# Approximate values from a learned model for known or invented materials (not calculations)

| formula | space group | system | method | remark | result |
|---|---|---|---|---|---|
| Mn2FeRe4F27 | P-1 | - | ML-r2SCAN+U+rVV10 | without LO-TO splitting | maximum zone-center phonon frequency (no LO-TO splitting) 741 cm-1 |
| RbTeP₃ | P2₁/c | Vac_{P}⁰ defect, μ_P at the P-rich limit | ML-r2SCAN+rVV10 | - | formation energy E_f 1.15 eV |
| β-(Al₀.₆₂₅Ga₀.₃₇₅)₂O₃/β-(Al₀.₃₇₅Ga₀.₆₂₅)₂O₃ heterojunction on β-In₀.₂₅Ga₁.₇₅O₃(2̄01) | - | - | an ML model of a dielectric-dependent hybrid + SOC | this method failed a lab check | valence band offset (first layer relative to the second layer) -0.16 eV |
| Pd₂CaAl | I4/mmm | (2 1 3) slab | ML-r²SCAN | - | work function 3.02 eV |
| fcc copper | - | dilute Bi solute | ML-r²SCAN | - | dissolution energy from the elemental solute 1.93 eV |
| Ni(001)–TiSi₂(111) (C49 type) interface | - | - | ML-r2SCAN+rVV10 | this method failed a lab check | interface separation energy 4.26 J/m^2 |
| Li2In2W3TeO16 | P2 | (001) surface, from the bulk band edges | ML-r²SCAN | - | ionization potential 8.31 eV |
| Na₂CN₂ (sodium carbodiimide) | I4/mmm | Nᵢ defect | ML-HSE06 | further charges may be stable | (0/-) charge transition level above the VBM 3.32 eV |